Neural-network predictions for possibly hypothetical materials (not first-principles results):

[ML-hybrid DFT (HSE06)] Ca2NbGe2W2O13 [C2]: estimated bandgap energy = 1.24 eV
[ML-hybrid DFT (HSE06)] BiNi2AlO6 [P4/nmm]: estimated bandgap energy = 0.96 eV
[ML-hybrid DFT (HSE06)] Tl4UPu3S8 [R-3m]: estimated bandgap energy = 1.25 eV
[ML-hybrid DFT (HSE06)] Na2FeH2S8 [C2/m]: estimated bandgap energy = 1.54 eV
[ML-hybrid DFT (HSE06)] CPH [P-1]: estimated bandgap energy = 2.94 eV
[ML-hybrid DFT (HSE06)] Sr2Na2NiO2Te2 [I4/mmm]: estimated bandgap energy = 2.24 eV
[ML-hybrid DFT (HSE06)] KLiLaBr5 [C2/c]: estimated bandgap energy = 5.38 eV
[ML-hybrid DFT (HSE06)] TaPd2Se3 [P2_1/m]: estimated bandgap energy = 0.00 eV
[ML-hybrid DFT (HSE06)] ThPtPuO6 [P-31c]: estimated bandgap energy = 2.85 eV
[ML-hybrid DFT (HSE06)] C8H4N4S2 [P2_1/c]: estimated bandgap energy = 2.99 eV
[ML-hybrid DFT (HSE06)] Co3Ni4FeV16O48 [C2]: estimated bandgap energy = 2.44 eV
[ML-hybrid DFT (HSE06)] Li23CuHf12O36 [C2]: estimated bandgap energy = 4.21 eV
[ML-hybrid DFT (HSE06)] Be2Fe3Al2Si2N9 [Pna2_1]: estimated bandgap energy = 2.49 eV
[ML-hybrid DFT (HSE06)] C6H14Ge3V2O6 [P2_12_12]: estimated bandgap energy = 3.89 eV
[ML-hybrid DFT (HSE06)] Cs2ZrGe3O9 [P6_3/m]: estimated bandgap energy = 5.65 eV
[ML-hybrid DFT (HSE06)] Li4GaMoO6 [C2]: estimated bandgap energy = 1.82 eV
[ML-hybrid DFT (HSE06)] Na3Sc3CdO8 [R-3m]: estimated bandgap energy = 0.64 eV
[ML-G0W0 with spin-orbit coupling] Bi2MgS4 [P-4n2]: estimated bandgap energy = 1.62 eV
[ML-hybrid DFT (HSE06)] CaCrP2O7 [P-1]: estimated bandgap energy = 4.31 eV
[ML-hybrid DFT (HSE06)] ordered MnIn3.5Ga0.5As6 [P2_1]: estimated bandgap energy = 0.00 eV
[ML-hybrid DFT (HSE06)] Li2GeS6O21 [P-3]: estimated bandgap energy = 6.02 eV
[ML-hybrid DFT (HSE06)] Tl4BaTe7 [C2]: estimated bandgap energy = 0.75 eV
[ML-hybrid DFT (HSE06)] CsNi2Nb3O10 [P21/c]: estimated bandgap energy = 3.90 eV
[ML-hybrid DFT (HSE06)] AgSnTe7P3S4 [P2/c]: estimated bandgap energy = 0.92 eV
[ML-hybrid DFT (HSE06)] RbGaAsTe [Pmmn]: estimated bandgap energy = 1.64 eV
[ML-hybrid DFT (HSE06)] KSrTaOsO6 [P4/nmm]: estimated bandgap energy = 0.05 eV
[ML-hybrid DFT (HSE06)] Rb2PbPaS4 [P2/m]: estimated bandgap energy = 2.00 eV
[ML-hybrid DFT (HSE06)] Li2SbAsSe4 [C2]: estimated bandgap energy = 1.06 eV
[ML-hybrid DFT (HSE06)] Cu2ZnTiSe4 [I-42m]: estimated bandgap energy = 1.44 eV
[ML-hybrid DFT (HSE06)] NaSr3ThO6 [R-3c]: estimated bandgap energy = 4.48 eV
[ML-hybrid DFT (HSE06)] K2Na(O2)2 [Ibam]: estimated bandgap energy = 0.51 eV
[ML-hybrid DFT (HSE06)] SrNdAl3H14 [R-3m] (remark: 4f levels left out): estimated bandgap energy = 4.11 eV